Estimated by a model fitted to DFT

crystal  functional  remark  work of separation [J/m²]
R-3m Bi4Se3(0001) on Fm-3m CdF2(111)  estimated r2SCAN+rVV10  this method failed a lab check: work of separation  0.41